Machine-learning estimates for possibly hypothetical materials:

We ran ML-r2SCAN+rVV10 on amorphous tantalum magnesium tungsten oxide (Mg/(Ta+Mg+W) = 0.32, W/(Ta+Mg+W) = 0.28) (remark: a learned potential made the glass) and found that its Young's modulus of elasticity is 72 GPa.
We ran ML-r2SCAN+rVV10 on amorphous hafnium zirconium tantalum oxide (Zr/(Hf+Zr+Ta) = 0.13, Ta/(Hf+Zr+Ta) = 0.11) (remark: a learned potential made the glass) and found that its Young's modulus of elasticity is 144 GPa.
We ran ML-r2SCAN+rVV10 on amorphous zinc tungsten zirconium oxide (W/(Zn+W+Zr) = 0.13, Zr/(Zn+W+Zr) = 0.04) (remark: a learned potential made the glass) and found that its Young's modulus of elasticity is 82 GPa.
When amorphous Si52La25Zr23 oxynitride with 30% N is calculated with ML-r2SCAN+rVV10 (remark: a learned potential made the glass), the Young's modulus of elasticity is 105 GPa.
When amorphous zinc gallium tin oxide (Ga/(Zn+Ga+Sn) = 0.32, Sn/(Zn+Ga+Sn) = 0.15) is calculated with ML-r2SCAN+rVV10 (remark: a learned potential made the glass), the Young's modulus of elasticity is 105 GPa.
When amorphous Y83Al17 oxynitride with 33% N is calculated with ML-r2SCAN+rVV10 (remark: a learned potential made the glass), the Young's modulus of elasticity is 112 GPa.
We ran ML-r2SCAN+rVV10 on amorphous Ge20Sn4Te46Se30 (remark: a learned potential made the glass) and found that its Young's modulus of elasticity is 18.1 GPa.
We ran ML-r2SCAN+rVV10 on a-Ga–Si–As–Te (44 at.% Ga, 7 at.% Si, 28 at.% As and 21 at.% Te) (remark: a learned potential made the glass) and found that its Young's modulus of elasticity is 51.1 GPa.
When Co–Zr–Ta–Cu metallic glass (47 at.% Co, 34 at.% Zr, 11 at.% Ta and 8 at.% Cu) is calculated with ML-DFT (r2SCAN) (remark: a learned potential made the glass; the modulus is about 15% above a fully relaxed glass's), the Young's modulus of elasticity is 105 GPa.
When amorphous Co32Fe34B34 is calculated with ML-DFT (r2SCAN) (remark: a learned potential made the glass; the modulus is about 15% above a fully relaxed glass's), the Young's modulus of elasticity is 213 GPa.
We ran ML-r2SCAN+rVV10 on a-Sn–Si–As–P (47 at.% Sn, 25 at.% Si, 21 at.% As and 7 at.% P) (remark: a learned potential made the glass) and found that its Young's modulus of elasticity is 52.0 GPa.
We ran ML-r2SCAN+rVV10 on a-Zr–N–H (77 at.% Zr, 10 at.% N and 13 at.% H, ρ = 1.861 g/cm³) (remark: a learned potential made the glass) and found that its Young's modulus of elasticity is 83 GPa.
When amorphous Sb19Se71S10 is calculated with ML-r2SCAN+rVV10 (remark: a learned potential made the glass), the Young's modulus of elasticity is 15.4 GPa.
When amorphous magnesium hafnium zirconium oxide (Hf/(Mg+Hf+Zr) = 0.32, Zr/(Mg+Hf+Zr) = 0.26) is calculated with ML-r2SCAN+rVV10 (remark: a learned potential made the glass), the Young's modulus of elasticity is 138 GPa.
We ran ML-DFT (r2SCAN) on a-Ni–Si–N (33 at.% Ni, 55 at.% Si and 12 at.% N) (remark: a learned potential made the glass; the modulus is about 15% above a fully relaxed glass's) and found that its Young's modulus of elasticity is 131 GPa.
We ran ML-r2SCAN+rVV10 on amorphous tin indium magnesium oxide (In/(Sn+In+Mg) = 0.42, Mg/(Sn+In+Mg) = 0.13) (remark: a learned potential made the glass) and found that its Young's modulus of elasticity is 120 GPa.